amorphous La57Ba33Si10 oxynitride with 6% N; ML-r2SCAN+rVV10 (remark: a learned potential made the glass); ρ 5.71 g/cc
a-Zn$_{34.2}$Ga$_{10}$Mg$_{3.3}$O$_{52.5}$; ML-r2SCAN+rVV10 (remark: a learned potential made the glass); ρ 5.25 g/cc
a-Nb$_{17.8}$In$_{15.1}$O$_{67.1}$; ML-r2SCAN+rVV10 (remark: a learned potential made the glass); ρ 5.54 g/cc
a-SnSbTeS (atomic ratio Sn:Sb:Te:S = 28:8:24:40); ML-r2SCAN+rVV10 (remark: a learned potential made the glass); ρ 4.86 g/cc